Rough figures, taken from calculations and perturbed at random

Crystal & Space group & System & Functional & Remark & Migration barrier in all three dimensions [eV] \\
\hline
BAs & F-43m & Ti migration by the vacancy mechanism, zinc-blende, on B's site, paired with a vacancy of B, charge -2 & approximate hybrid DFT (HSE06) & In r2SCAN, at the lowest form, the triplet lies only +0.22 eV from the closed shell before it relaxes, and it has a path only in the smaller cell & 3.73 \\